Estimated by a model fitted to DFT

With estimated DFT (r2SCAN), we obtain for interstitial vanadium diffusion in tetragonal tin monoxide (charge state +2) a migration barrier of 0.94 eV.
Calculations on P migration by the interstitial mechanism in AlAs [F-43m] (zinc-blende, charge +1) with ML-estimated DFT (r2SCAN) yield a migration barrier of 0.72 eV.
Calculations on Be migration by the interstitial mechanism in Y3Al5O12 [Ia-3d] (garnet, charge +2) with surrogate DFT (r2SCAN) yield a migration barrier of 0.84 eV.
Calculations on Hᵢ migration in zinc-blende boron arsenide (charge state +1) with surrogate DFT (r2SCAN) yield a migration barrier of 0.59 eV.
With surrogate DFT (r2SCAN), we obtain for Ge migration by the interstitial mechanism in Y2O3 [Ia-3] (bixbyite, charge -2) a migration barrier of 1.34 eV.
With ML-DFT (r2SCAN), we obtain for Ti migration by the vacancy mechanism in SiC [P63mc] (4H, on Si's site, paired with a vacancy of Si, charge 0) a migration barrier of 5.32 eV.
Calculations on Clᵢ migration in rock-salt magnesium oxide (charge state +1) with ML-estimated hybrid DFT (HSE06) yield a migration barrier of 1.53 eV.
With ML-predicted hybrid DFT (HSE06), we obtain for the sulfur–vacancy pair moving on the fluorine sublattice in orthorhombic yttrium fluoride (charge state -2) a migration barrier of 2.82 eV.
With estimated DFT (r2SCAN), we obtain for Oᵢ migration in ordered zinc-blende GeSi (charge state -2) a migration barrier of 1.67 eV.
Calculations on Pᵢ migration in wurtzite aluminum nitride (charge state +5) with surrogate hybrid DFT (HSE06) yield a migration barrier of 3.01 eV.
Calculations on Tiᵢ migration in zinc-blende cadmium telluride (charge state +3) with ML-estimated DFT (r2SCAN) yield a migration barrier of 1.02 eV.
Calculations on Mnᵢ migration in diamond-cubic germanium (charge state +1) with estimated hybrid DFT (HSE06) yield a migration barrier of 0.37 eV.
With ML-predicted hybrid DFT (HSE06), we obtain for the phosphorus–vacancy pair moving on the oxygen sublattice in corundum aluminum oxide (charge state +1) a migration barrier of 2.68 eV.
Calculations on Cuᵢ migration in zinc-blende boron nitride (charge state 0) with surrogate hybrid DFT (HSE06) yield a migration barrier of 0.57 eV.
With ML-estimated DFT (r2SCAN), we obtain for Ptᵢ migration in rhombohedral lithium tantalate (charge state +2) a migration barrier of 2.14 eV.
Calculations on Hᵢ migration in zinc-blende indium phosphide (charge state -1) with ML-hybrid DFT (HSE06) yield a migration barrier of 1.2 eV.
Calculations on the titanium–vacancy pair moving on the silicon sublattice in fluorite-type nickel disilicide with ML-DFT (r2SCAN) yield a migration barrier of 1.8 eV.
With ML-predicted hybrid DFT (HSE06), we obtain for Luᵢ migration in diamond-cubic silicon (charge state +3) a migration barrier of 1.36 eV.
Calculations on Y migration by the interstitial mechanism in TiO2 [I41/amd] (anatase, charge +3) with estimated DFT (r2SCAN) yield a migration barrier of 1.21 eV.
With ML-estimated hybrid DFT (HSE06), we obtain for Sbᵢ migration in zircon-type hafnium silicate (charge state +5) a migration barrier of 2.22 eV.
Calculations on Ptᵢ migration in zinc-blende ZnSe (charge state +1) with ML-predicted hybrid DFT (HSE06) yield a migration barrier of 0.41 eV.
Calculations on Pdᵢ migration in zinc-blende gallium phosphide (charge state 0) with ML-predicted DFT (r2SCAN) yield a migration barrier of 0.48 eV.
With surrogate DFT (r2SCAN), we obtain for Pdᵢ migration in monoclinic hafnia (charge state 0) a migration barrier of 2.34 eV.
Calculations on Nbᵢ migration in rutile germania (charge state +4) with ML-predicted DFT (r2SCAN) yield a migration barrier of 1.18 eV.